| Crystal | Symmetry | Functional | Result |
|---|---|---|---|
| (221) SnPt3 surface | Pm-3m | ML-DFT (r2SCAN) | tensile surface stress averaged over directions 3.46 N/m |
| Ba3CdTi2O8 | P-3m1 | ML-r²SCAN shifted to the HSE06 gap | onset of direct absorption at 10 per μm 5.95 eV |